Rough figures, taken from calculations and perturbed at random

- 4H-SiC, N on C's site next to Ti on Si's site: approximate HSE06 charge-neutral pair binding energy 1.39 eV
- monoclinic ZrO2, complex of Ga replacing a Zr atom and a F_i interstitial: approximate HSE06 (remark: Ga_Zr–F_i(+1) can rearrange into a lower defect; a lower state of Ga_Zr–F_i(+1) may be missing; F_i(+1) can rearrange into a lower defect; F_i can rearrange into a lower defect) charge-conserving binding energy for Ga_Zr(0) + F_i(+1) → Ga_Zr–F_i(+1) 2.92 eV
- monoclinic HfO2 (space group P21/c), Ca substituting for Hf next to S substituting for O: approximate HSE06 binding energy (positive if they attract) (Ca_Hf(-2) + S_O(+4) → Ca_Hf–S_O(+2)) 2.86 eV
- GaN, substitutional O on the N sublattice diffusing with a N vacancy in the +2 charge state, wurtzite: approximate HSE06 (remark: The guest and the vacancy have formal charges of one sign, so they may repel, and be kept together only by the definition) migration barrier (within the (0 0 1) plane) 3.72 eV